Machine-learning estimates, not calculations

[ML-predicted HSE] monoclinic hafnium oxide, vacancy-nitrogen pair (V_Hf–Nᵢ) (remark: shallow levels aren't counted): transition level (7-/5-) above E_v = 4.33 eV